Surrogate-model predictions

crystal, symmetry, system, method, remark, result
cubic BAs, F-43m, single Lu atom replacing B as a nearest neighbour of interstitial Fe, ML-predicted HSE06, shallow levels aren't counted, transition level above valence band (+1/0) 0.99 eV
cuprite (Cu2O), -, Li on Cu's site next to Re on Cu's site, ML-HSE06, shallow levels aren't counted, E(+1/0) − E_VBM 1.66 eV
α-quartz SiO2, -, H_i interstitial beside a P_O substitution, ML-estimated HSE06, shallow levels aren't counted, 0/-2 charge-state transition energy above the VBM 6.99 eV
zinc-blende GaAs, -, Ag on the Ga site paired with Cu replacing a Ga atom, estimated HSE06, shallow levels aren't counted, transition level above valence band (-2/-3) 0.87 eV
β-Si3N4, P63/m, Cd on Si's site next to P on Si's site, ML-HSE06, shallow levels aren't counted, thermodynamic charge transition level (0/-1) from the valence band 1.13 eV
hexagonal GaN, -, C_N substitution next to interstitial Na, ML-HSE06, shallow levels aren't counted, +1/0 ionization level above the VBM 0.33 eV
alpha-Al2O3, -, nearest-neighbor pair of N substituting for O and substitutional As on the O sublattice, ML-HSE06, shallow levels aren't counted, E(-1/-2) − E_VBM 4.35 eV
baddeleyite-type HfO2, -, Li on Hf's site next to Nb on Hf's site, ML-predicted HSE06, shallow levels aren't counted, +1/0 level relative to the VBM 0.92 eV
zinc-blende GaSb, -, one Ba atom in place of a host Ga atom paired with a single Ag atom replacing Ga at nearest-neighbour distance, surrogate HSE06, shallow levels aren't counted, -2/-3 ionization level above the VBM 0.54 eV
silicon, -, "extra, interstitial manganese atom beside a Fe_i interstitial", ML-estimated HSE06, shallow levels aren't counted, E(+1/0) − E_VBM 1.02 eV
zinc-blende CdTe, F-43m, Nb at a site normally held by Cd and I at a site normally held by Te side by side, ML-predicted HSE06, shallow levels aren't counted, +2/+1 ionization level above the VBM 0.99 eV
4H-silicon carbide, P6_3mc, complex formed by a Ga dopant on a C site and a vanadium dopant on a Si site, estimated HSE06, shallow levels aren't counted, (1+/0) level relative to the valence band maximum 0.66 eV
β-Ga2O3, -, Ca on the Ga sublattice paired with the Si_Ga substitutional defect at nearest-neighbour distance, estimated HSE06, shallow levels aren't counted, ε(+1/0) − E_V 0.53 eV
fluorite CaF2, -, "C in place of one F atom next to an extra, interstitial F atom", ML-HSE06, shallow levels aren't counted, +2/+1 level relative to the VBM 4.77 eV
cubic diamond (carbon), -, substitutional vanadium complexed with Cr at an interstitial site, surrogate HSE06, shallow levels aren't counted, (+2/+3) thermodynamic transition level above the valence band edge 0.24 eV
wurtzite AlN, -, Ga on the N sublattice and C occupying one N site on neighbouring sites, estimated HSE06, shallow levels aren't counted, E(+1/0) − E_VBM 2.27 eV
α-quartz GeO2, P3121, Be interstitial paired with a C_i interstitial, ML-predicted HSE06, shallow levels aren't counted, transition level above valence band (+4/+2) 1.76 eV
"Hf0.5Zr0.5O2 in hafnia's polar orthorhombic form, with Hf and Zr in alternate (001) planes", -, Cu occupying one Zr site directly beside Y occupying one Hf site, estimated HSE06, shallow levels aren't counted, transition level above valence band (-1/-2) 1.39 eV
2H-WSe2, -, single Cl atom replacing Se in the first coordination shell of Ga occupying one Se site, ML-estimated HSE06, shallow levels aren't counted, +1/0 thermodynamic level (from VBM) 0.18 eV
bixbyite In2O3, -, I_O-Ti_In pair, ML-estimated HSE06, shallow levels aren't counted, +4/+2 thermodynamic level (from VBM) 0.38 eV
wurtzite ZnO, P63mc, P on Zn's site next to interstitial Li, ML-predicted HSE06, shallow levels aren't counted, thermodynamic charge transition level (+4/+2) from the valence band 1.31 eV
m-ZrO2, -, nearest-neighbor pair of a silicon atom occupying a zirconium site and substitutional germanium on the zirconium sublattice, surrogate HSE06, shallow levels aren't counted, thermodynamic charge transition level (-2/-3) from the valence band 5.18 eV
InGaZnO4, P2/m, "Al_Zn-Mg_In complex, an ordered alloy", surrogate HSE06, shallow levels aren't counted, location of ε(+1/0) above the valence band edge 0.16 eV
diamond-cubic Ge, -, I substituting for Ge as a nearest neighbour of a single Cd atom replacing Ge, ML-HSE06, shallow levels aren't counted, +1/0 charge-state transition energy above the VBM 0.68 eV
bromellite (BeO), -, Nb on Be's site next to Y on Be's site, ML-predicted HSE06, shallow levels aren't counted, ε(+2/+1) − E_V 5.81 eV
rutile (TiO2), -, single Na interstitial in the first coordination shell of a single Te atom replacing O, ML-HSE06, shallow levels aren't counted, energy of the +5/+3 transition above the valence band top 0.98 eV
C-type Sc2O3, -, C substituting for O next to a single Al atom replacing Sc, surrogate HSE06, shallow levels aren't counted, transition level above valence band (0/-1) 3.53 eV
rutile SnO2, -, Mn on Sn's site next to interstitial Be, estimated HSE06, shallow levels aren't counted, (+2/+1) level measured from the valence band maximum 1.27 eV
orthorhombic Si2N2O, -, Hf_Si-Si_O pair, ML-estimated HSE06, shallow levels aren't counted, location of ε(+1/0) above the valence band edge 2.32 eV